Neural-network predictions for materials that may not exist

When the Zn(10-10)/single-layer MoSe2 contact is calculated with ML-r2SCAN+rVV10, the work of separation without relaxation is 0.43 J m⁻².
We ran ML-r2SCAN+rVV10 with HSE06 band edges on a cubic LaAlO3(110)/tetragonal Sr3Ti2O7(001) junction and found that its valence band offset of the film with respect to the substrate is -1.15 eV.
We ran ML-r2SCAN on Se-Te-Ga-S glass (38 at.% Te, 16 at.% Ga and 8 at.% S, balance Se) (remark: a learned potential made the glass) and found that its dielectric constant κ (static) is 22.4.
We ran ML-r2SCAN on Y2PaTc2 in C2/c, #15 and found that its electrical resistivity at 300 K is 126 μΩ·cm.
We ran ML-r2SCAN with hybrid band edges on a-Hf0.8Y0.2O1.9 on top of Si (remark: a learned potential made the glass; this method failed a lab check) and found that its electron injection barrier is 1.58 eV.
When the (001) Y3O4F surface in C2/m, #12 is calculated with ML-r2SCAN, the VBM depth below vacuum is 6.33 eV.
When the InAs0.0625P0.9375/Al0.5Ga0.5As0.375Sb0.625 heterojunction, strained to GaSb (110) is calculated with ML-HSE06+SOC (remark: this method failed a lab check), the valence band offset of the first layer with respect to the second layer is -0.54 eV.
When a (10-10) slab of Ga2O2(CN2) in P-3m1, #164 (from the bulk band edges) is calculated with ML-HSE06, the VBM depth below vacuum is 7.85 eV.
We ran ML-r2SCAN on the (110) LaHf4ScC2Se4 surface in I4/mmm, #139 and found that its surface energy γ is 0.78 J m⁻².
We ran ML-r2SCAN on silicon aluminum yttrium oxide glass (Al/(Si+Al+Y) = 0.34, Y/(Si+Al+Y) = 0.27) (remark: a learned potential made the glass) and found that its formation energy E_f is -3.24 eV/atom.
When the (001) Tl5Te2I surface in I4/mcm, #140 (from the bulk band edges) is calculated with ML-HSE06, the VBM depth below vacuum is 4.22 eV.
We ran ML-r2SCAN on the a-Al2O3/largely disordered TlZr interface (remark: a learned potential made the glass) and found that its ideal work of separation with unrelaxed surfaces is 1.89 J m⁻².